Estimates, from a fitted model

Columns: ML-estimated thermal conductivity [W/mK]; ML-estimated volume per atom [Å³/atom]; ML-estimated bulk modulus [GPa]; ML-estimated Debye temperature [K]; ML-estimated highest zone-center phonon frequency [meV]
Ba₀.₉₆Sr₀.₀₄Ag₂SnSe₄ | 0.474 27.8 34.4 160 30
K₈SiSe₆ | 0.83 32.2 19.3 181 49
Ce₀.₉₄Gd₀.₀₆O₁.₉₁₅ | 9.1 13.41 201 447 62
KHg3SbO6 | 1.37 16.37 63 200 95
Ba₅P₃O₁₂F | 1.71 16.16 74 361 140
Cr₇TbGe₈ | 2.80 14.87 122 458 38
BiSCl₀.₉₃I₀.₀₇ | 0.83 25.8 29.9 163 39
rhombohedral BiCl₀.₂₄I₂.₇₆ [R-3, #148] | 0.388 41.7 12.8 108 22
ZrCa₄N₄ | 3.70 16.76 95 469 81
Zn2GaN3 | 13.8 11.32 164 513 92
YB5.31Mn0.59 | 11.4 9.41 197 872 130
BiPdSCl₂ | 0.93 23.1 40.7 177 49
tetragonal ZnSnP₁.₁₇As₀.₈₃ [I-42d, #122] | 3.65 23.5 67 319 42
FeNa₃Br₆ | 1.08 28.6 17.7 163 30
Er₀.₁Tb₀.₉TaO₄ | 2.47 12.49 171 414 100
Al₀.₀₄Ga₀.₉₆P | 38.6 20.3 86 442 50
ZnV₁.₉₅Ti₀.₀₅O₄ | 6.9 10.61 174 533 86
CeGd₃Zn₆ | 10.5 22.0 58 229 23
CsHS (cesium hydrosulfide) | 1.04 27.2 14.0 150 270
InP0.44Sb0.56 | 5.8 29.9 57 234 39
CoBa₂S₂Br₂O₆ | 1.53 18.66 37.5 251 130
CsLuSe2 [R-3m] | 1.76 30.9 40.6 198 23
Ga₂Gd₁₂O₂₁ | 2.91 14.65 143 389 81
ordered Ca₂Ge₀.₂₅Sn₀.₇₅ | 0.96 31.0 35.8 267 26
Ca4Ti3S10 | 0.93 20.8 67 353 50
Co₀.₂₅Ti₀.₉₆Ce₀.₀₄S₂ | 1.44 17.62 73 406 50
ZnOP₀.₀₁₆As₀.₀₆₄ | 7.7 12.34 134 412 80
TbKSi₂O₆ | 2.27 14.24 70 446 130
monoclinic NaGdW₂O₈ [C2/c, #15] | 2.94 12.73 109 324 110
TlAlTe2 | 0.61 30.8 23.0 153 42
LiNaSnF6 | 3.00 12.79 34.9 340 77
In0.9Pb0.1 | 31.7 26.3 40.1 109 14